{"formula": "Bi61Ga27S12 glass", "xc": "ML-r2SCAN+rVV10", "remark": "a learned potential made the glass", "dens. [g/cm3]": 7.06}
{"formula": "Ta0.7Bi0.3O2.2 glass", "xc": "ML-r2SCAN+rVV10", "remark": "a learned potential made the glass", "dens. [g/cm3]": 8.05}
{"formula": "Ge35Sb5Se6Te54 glass", "xc": "ML-r2SCAN+rVV10", "remark": "a learned potential made the glass", "dens. [g/cm3]": 5.43}
{"formula": "Zr0.84Ba0.16O1.84 glass", "xc": "ML-r2SCAN+rVV10", "remark": "a learned potential made the glass", "dens. [g/cm3]": 5.39}
{"formula": "Ga0.46Zn0.42Al0.12O1.29 glass", "xc": "ML-r2SCAN+rVV10", "remark": "a learned potential made the glass", "dens. [g/cm3]": 5.02}
{"formula": "Al0.38Mg0.28Y0.21Si0.13O1.425 glass", "xc": "ML-r2SCAN+rVV10", "remark": "a learned potential made the glass", "dens. [g/cm3]": 3.53}
{"formula": "non-crystalline B9Co41Fe50", "xc": "ML-r²SCAN", "remark": "a learned potential made the glass", "dens. [g/cm3]": 7.99}
{"formula": "amorphous Fe59W19B13C9", "xc": "ML-r²SCAN", "remark": "a learned potential made the glass", "dens. [g/cm3]": 10.36}
{"formula": "amorphous Zn38Sb27Ga21Ge14 oxide", "xc": "ML-r2SCAN+rVV10", "remark": "a learned potential made the glass", "dens. [g/cm3]": 5.52}
{"formula": "Al0.83Mg0.09P0.08O1.535 glass", "xc": "ML-r2SCAN+rVV10", "remark": "a learned potential made the glass", "dens. [g/cm3]": 3.05}
{"formula": "As28Ge33Se39 glass", "xc": "ML-r2SCAN+rVV10", "remark": "a learned potential made the glass", "dens. [g/cm3]": 4.66}
{"formula": "amorphous Si52Al28Ti20 oxynitride with 8% N", "xc": "ML-r2SCAN+rVV10", "remark": "a learned potential made the glass", "dens. [g/cm3]": 2.77}
{"formula": "non-crystalline Fe24W76", "xc": "ML-r²SCAN", "remark": "a learned potential made the glass", "dens. [g/cm3]": 16.48}
{"formula": "Si0.77Al0.15Zn0.08O1.845 glass", "xc": "ML-r2SCAN+rVV10", "remark": "a learned potential made the glass", "dens. [g/cm3]": 2.43}
{"formula": "non-crystalline Fe73P14Ti13", "xc": "ML-r²SCAN", "remark": "a learned potential made the glass", "dens. [g/cm3]": 6.83}
{"formula": "YHfOxNy glass (Y:Hf = 60:40, O:N = 36:64)", "xc": "ML-r2SCAN+rVV10", "remark": "a learned potential made the glass", "dens. [g/cm3]": 6.96}